1. strontium copper silicide Sr6Cu5Si in Cmmm: ML-r2SCAN meta-GGA product of resistivity and electron mean free path along the most favourable axis 18.8 ×10⁻¹⁶ Ω m²
2. Na2SbMn2 in P-3m1: ML-r2SCAN meta-GGA specific heat capacity at constant volume cV (T = 298 K) 0.434 kJ/(kg K)
3. I4/mmm KrF2(112)/Pm-3m TlCl(110) junction: ML-r2SCAN+rVV10 with HSE06 band edges conduction band offset ΔEc (positive if lower in the substrate) -0.65 eV
4. beryllium aluminum telluride BeAl2Te4 in I-4: ML-HSEsol, of the electrons alone, at long wavelengths optical birefringence 0.013
5. Rb2ZrO3 (rubidium zirconate) in Cmce: ML-r2SCAN meta-GGA ωLO,max at Γ 782 cm^-1
6. ZnGa2Bi4TeP2S6 in P-1: ML-r2SCAN meta-GGA crystal binding energy relative to isolated atoms 3.13 eV atom⁻¹
7. V-Fe-Ni-Rh compound V4Fe3NiRh2 in C2/m: ML-r2SCAN meta-GGA degree of transport spin polarisation -3 %
8. HfC(110)/Ir(111) interface: ML-r2SCAN+rVV10 (remark: this method failed a lab check) interfacial work of adhesion (bounded above by 2γ of the metal) 5.0 J/m2
9. Pu2Mg3ScSi4Ni4 in Cmmm: ML-r2SCAN meta-GGA predicted electronic band gap Eg with SOC included 0.00 eV
10. sodium thallium calcium iodide NaTlCaI6 in P-31c: ML-r2SCAN+rVV10 volume 39.6 Å^3/atom
11. Ba-Ag-Au-Ga compound Ba2Ag3AuGa4 in P-4m2: ML-r2SCAN+rVV10 SOC-corrected formation energy -0.37 eV atom⁻¹
12. Zn2Sn2SbAs3 in C2: ML-r2SCAN+rVV10 bandgap pressure coefficient αP 73 meV/GPa